Machine-learning estimates, not calculations

LaAlO3 (11−20) (rhombohedral perovskite structure) with a Pb (111) overlayer was studied in estimated r2SCAN+rVV10 (remark: this method failed a lab check: a work of adhesion's change between two substrates), where its work of separation equals 0.5 J/m².